{"compound": "PbCPH6N3", "space_group": "Pm", "method": "ML-r2SCAN+rVV10", "me* [m0]": 0.5}
{"compound": "La28.8B11.2O60 glass", "method": "ML-r2SCAN with HSE06's shift", "remark": "a learned potential made the glass; this method failed a lab check", "predicted E_Tauc [eV]": 5.4}
{"compound": "Al0.1875Ga0.8125As/Ge interface (substrate: GaAs(001))", "method": "ML-HSE06 with spin–orbit coupling", "remark": "this method failed a lab check", "valence band offset ΔEv (positive if lower in Ge) [eV]": -0.7}
{"compound": "F-43m GaAs(110) on P63/mmc TlInS2(10-10), fit 2", "method": "ML-r2SCAN+rVV10 with HSE06 band edges", "valence band offset ΔEv (positive if lower in TlInS2) [eV]": 0.4}
{"compound": "Al5V2", "space_group": "P4/mbm, tetragonal", "system": "(211) surface", "method": "an ML model of the study of adsorption in HSE06 (starting from r2SCAN's structures)", "H adsorption energy (HSE06) [eV]": -0.8}
{"compound": "Ta2YLaO8", "space_group": "R-3, rhombohedral", "system": "Y vacancy migration, ion charge: 3, path: the easiest", "method": "ML-r2SCAN on a learned potential's paths", "E_mig [eV]": 2.8}
{"compound": "ZnIr5Co2", "space_group": "P-6m2, hexagonal", "method": "ML-r²SCAN", "incompressibility [GPa]": 286}
{"compound": "monolayer SnS on TaC(100)", "method": "ML-r2SCAN+rVV10 with HSE06 band edges", "remark": "this method failed a lab check", "φBn [eV]": 0.5}
{"compound": "FeCd16Si15N32", "space_group": "P1, triclinic", "method": "ML-HSE06", "predicted VBM–CBM gap [eV]": 1.5}
{"compound": "glassy strontium-copper-antimony (76 at.% Sr, 6 at.% Cu and 18 at.% Sb)", "method": "ML-r2SCAN+rVV10", "remark": "a learned potential made the glass", "density ρ [g/cm^3]": 3.7}
{"compound": "Sr4N2Zn3", "space_group": "C2/m, monoclinic", "method": "ML-r²SCAN", "shear modulus μ [GPa]": 20}
{"compound": "CaAs2Se4", "space_group": "C2, monoclinic", "method": "ML-rev-vdW-DF2", "predicted VBM–CBM gap [eV]": 0.9}
{"compound": "amorphous Si89Hf11 oxide", "method": "ML-r2SCAN+rVV10", "remark": "a learned potential made the glass", "density ρ [g/cm^3]": 2.8}
{"compound": "HfGeO4(112) deposited on Sb2Te2Se(0001)", "method": "ML-r2SCAN+rVV10 with HSE06 band edges", "valence band offset ΔEv (positive if lower in Sb2Te2Se) [eV]": -3.5}
{"compound": "Ge33.5Y6.9O24.5N35.2 glass", "method": "ML-r2SCAN+rVV10", "remark": "a learned potential made the glass", "E-modulus [GPa]": 115}
{"compound": "Tb(0001) on SrS(100)", "method": "ML-r2SCAN+rVV10 with HSE06 band edges", "remark": "this method failed a lab check; 4f levels left out", "φBn [eV]": 0.2}
{"compound": "PbTiO3/Ca0.5Pb0.5Sn0.5Ti0.5O3 interface (substrate: KNbO3(001))", "method": "an ML model of a dielectric-dependent hybrid with spin–orbit coupling", "remark": "this method failed a lab check", "conduction band offset ΔEc (positive if lower in PbTiO3) [eV]": 1.0}
{"compound": "Al3Sn3Sr10", "space_group": "P-62m, hexagonal", "method": "ML-r²SCAN", "predicted VBM–CBM gap [eV]": 0.0}
{"compound": "MoNb2MgB4", "space_group": "P3m1, trigonal", "method": "ML-r²SCAN", "E_form [eV per atom]": -0.6}
{"compound": "Si35.5La1.9O40.1N22.5 glass", "method": "ML-r²SCAN", "remark": "a learned potential made the glass", "predicted gap with tail states [eV]": 3.4}
{"compound": "In3Se4", "space_group": "P-43m, cubic", "method": "ML-HSE06", "predicted VBM–CBM gap [eV]": 0.0}
{"compound": "monolayer SnO on TaN(100)", "method": "ML-r2SCAN+rVV10", "unrelaxed work of adhesion [J m-2]": 1.6}
{"compound": "silicon-arsenic-tellurium-selenium glass (9 at.% Si, 29 at.% As, 25 at.% Te and 37 at.% Se)", "method": "ML-r2SCAN+D3", "remark": "a learned potential made the glass", "predicted bandgap without tail states [eV]": 1.5}
{"compound": "Co2Fe2Cd3Mg3Te5S5", "space_group": "C2/c, monoclinic", "method": "ML-r2SCAN and r2SCAN+rVV10", "high-frequency dielectric constant ε∞": 7.9}